Neural-network predictions for possibly hypothetical materials (not first-principles results):

Sc<sub>2</sub>Te<sub>3</sub> (space group Immm, orthorhombic) by ML-r²SCAN+rVV10 (remark: without LO-TO splitting) → highest zone-center phonon 245 cm⁻¹
Re3Si10AsP9 (space group Cm) by ML-r2SCAN (remark: without LO-TO splitting) → highest zone-center phonon 536 cm⁻¹
RuAg<sub>4</sub>In<sub>2</sub>BeO<sub>7</sub> (space group P-1, triclinic) by ML-r2SCAN (remark: without LO-TO splitting) → highest zone-center phonon 723 cm⁻¹
FeNbTi<sub>19</sub>O<sub>34</sub> (space group P2<sub>1</sub>, monoclinic) by ML-r²SCAN+U (remark: without LO-TO splitting) → highest zone-center phonon 735 cm⁻¹
Tl<sub>2</sub>PbBaS<sub>6</sub> (space group Pmn2<sub>1</sub>, orthorhombic) by ML-HSEsol (remark: without LO-TO splitting) → highest zone-center phonon 387 cm⁻¹
GaInCaSe<sub>3</sub>S (space group P-1, triclinic) by ML-r²SCAN+rVV10 (remark: without LO-TO splitting) → highest zone-center phonon 352 cm⁻¹
YAc<sub>3</sub>O<sub>6</sub> (space group R-3, rhombohedral) by ML-PBE0 (remark: without LO-TO splitting) → highest zone-center phonon 554 cm⁻¹
ZnBa<sub>3</sub>GeN<sub>4</sub> (space group Pnna, orthorhombic) by ML-r2SCAN (remark: without LO-TO splitting) → highest zone-center phonon 669 cm⁻¹
Ga<sub>2</sub>SrGeS<sub>6</sub> (space group P1, triclinic) by ML-r²SCANh (remark: without LO-TO splitting) → highest zone-center phonon 423 cm⁻¹
CrU<sub>2</sub>Gd<sub>2</sub>La<sub>4</sub>O<sub>18</sub> (space group C2/c, monoclinic) by ML-r2SCAN (remark: without LO-TO splitting) → highest zone-center phonon 829 cm⁻¹
Ga<sub>2</sub>CaSiAs<sub>4</sub> (space group I-42m, tetragonal) by ML-r2SCAN (remark: without LO-TO splitting) → highest zone-center phonon 388 cm⁻¹
Ag<sub>3</sub>Fe<sub>2</sub>Na<sub>4</sub>RbO<sub>11</sub> (space group R-3m, rhombohedral) by ML-r²SCAN+U (remark: without LO-TO splitting) → highest zone-center phonon 676 cm⁻¹
YVO4 (space group I41/a) by ML-r2SCAN (remark: without LO-TO splitting) → highest zone-center phonon 863 cm⁻¹
NiGa<sub>10</sub>VMg<sub>2</sub> (space group Cm, monoclinic) by ML-r2SCAN (remark: without LO-TO splitting) → highest zone-center phonon 297 cm⁻¹
InSrGeF (space group P4/nmm, tetragonal) by ML-r²SCAN+rVV10 (remark: without LO-TO splitting) → highest zone-center phonon 269 cm⁻¹
Sc<sub>2</sub>Mg<sub>2</sub>O<sub>5</sub> (space group C2/m, monoclinic) by ML-r2SCAN (remark: without LO-TO splitting) → highest zone-center phonon 660 cm⁻¹